Estimated by a model fitted to DFT

formula	functional	remark	result
R-3m cesium oxide (0001) on P-3m1 SrMg2N2(0001)	estimated r2SCAN+rVV10	-	ideal work of separation (W_sep) 0.3 J m-2
P63/mmc lutetium(0001) on P4/mmm iron palladium (001)	estimated r2SCAN+rVV10	-	ideal work of separation (W_sep) 4.1 J m-2
R32 trinickel diselenide (10-11) on P63/mmc zirconium(10-10)	estimated r2SCAN+rVV10	-	ideal work of separation (W_sep) 3.2 J m-2
Pm-3m TmAu(110) on P-3m1 TiS2(0001)	estimated r2SCAN+rVV10	this method failed a lab check: work of separation	ideal work of separation (W_sep) 2 J m-2
P63/mmc titanium silicon carbide (0001) on Pm-3m ZrIr3(111)	estimated r2SCAN+rVV10	-	ideal work of separation (W_sep) 4.9 J m-2
Fm-3m Co2MnSi(211) on Fm-3m calcium(100)	estimated r2SCAN+rVV10	-	ideal work of separation (W_sep) 2.5 J m-2
Cd(0001) on Al-ended Ti2AlC(0001) (211 MAX structure)	estimated r2SCAN+rVV10	this method has passed no lab check, and failed one on pairs that react	separation work 1.4 J m-2
Fm-3m tantalum carbide (100) on P-3m1 CaO2H2(0001)	estimated r2SCAN+rVV10	this method failed a lab check: work of separation	ideal work of separation (W_sep) 0.5 J m-2
P213 cobalt monosilicide (111) on Pm-3m HoHg(111)	estimated r2SCAN+rVV10	-	ideal work of separation (W_sep) 3.3 J m-2
P63mc molybdenum mononitride (10-10) on I-42d silver gallium sulfide (101)	estimated r2SCAN+rVV10	this method failed a lab check: work of separation	ideal work of separation (W_sep) 1.5 J m-2
I4/mmm TiH2(101) on C2/c Ta2O5(100)	estimated r2SCAN+rVV10	this method failed a lab check: work of separation	ideal work of separation (W_sep) 1.6 J m-2
Pm-3m TmTl(111) on Im-3m lithium(110)	estimated r2SCAN+rVV10	-	ideal work of separation (W_sep) 1.6 J m-2
Pm-3m NdHg(110) on R-3m calcium cyanamide (11-20)	estimated r2SCAN+rVV10	this method failed a lab check: work of separation	ideal work of separation (W_sep) 0.9 J m-2
Cmcm V2B3(010) on Cmcm thallium iodide (010)	estimated r2SCAN+rVV10	this method failed a lab check: work of separation	ideal work of separation (W_sep) 1.2 J m-2
I4/mmm barium orthostannate (001) on P63/mmc molybdenum diselenide (0001)	estimated r2SCAN+rVV10	-	ideal work of separation (W_sep) 0.4 J m-2
P3121 IrGe4(0001) on Pnma Pt2Ge3(100)	estimated r2SCAN+rVV10	-	ideal work of separation (W_sep) 2.7 J m-2